Machine-learning estimates, not calculations

compound	space group	case	functional	remark	result
rutile tin dioxide	-	(Si_O–Ti_Sn) defect complex	ML-estimated HSE06	-	binding energy (positive if they attract) (Si_O(-1) + Ti_Sn(0) → Si_O–Ti_Sn(-1)) 0.31 eV
zircon-type hafnium silicate	-	(C_O–Cu_i) defect complex	ML-HSE06	-	binding energy (positive if they attract) (Fermi level at the conduction band's bottom) 0.39 eV
zinc-blende ZnS	-	(Y_Zn–Ni_i) defect complex	ML-HSE06	-	binding energy (positive if they attract) (Fermi level at the valence band's top) -0.82 eV
cubic gallium arsenide	-	(Ni_Ga–V_As) defect complex	ML-predicted HSE06	-	binding energy (positive if they attract) (Ni_Ga(-1) + v_As(-1) → Ni_Ga–v_As(-2)) 0.28 eV
diamond cubic Si	Fd-3m	vacancy of Si next to interstitial Mn	surrogate HSE06	-	binding energy (positive if they attract) (v_Si(-1) + Mn_i(+1) → v_Si–Mn_i(0)) 2.86 eV
ordered In0.5Ga0.5As	P-4m2	I_i migration, ordered zinc-blende, +3 charge state	surrogate r2SCAN	-	migration barrier 1.31 eV
hafnium oxide	Pca21	vacancy-mediated Se diffusion on the O sublattice, polar orthorhombic, +2 charge state	surrogate r2SCAN	-	migration barrier 1.99 eV
zinc-blende indium phosphide	F-43m	(S_P–N_i) defect complex	ML-estimated HSE06	-	binding energy (positive if they attract) (S_P(+1) + N_i(+1) → S_P–N_i(+2)) -0.41 eV
monoclinic zirconia	-	(Ba_Zr–Mg_Zr) defect complex	surrogate HSE06	-	binding energy (positive if they attract) (Fermi level at the host's own trapped hole's level) 0.39 eV
cubic zinc telluride	-	(Sn_Zn–O_i) defect complex	ML-estimated HSE06	shallow levels aren't counted	transition level above valence band (+2/0) 0.94 eV
2H-molybdenum disulfide	P63/mmc	(Ba_Mo–V_Mo) defect complex	ML-HSE06	-	binding energy (positive if they attract) (Ba_Mo(0) + v_Mo(0) → Ba_Mo–v_Mo(0)) 3.01 eV
rhombohedral LaAlO3	R-3c	Mn on La's site next to Si on Al's site	ML-predicted HSE06	-	binding energy (positive if they attract) (Mn_La(+2) + Si_Al(+1) → Mn_La–Si_Al(+3)) -0.06 eV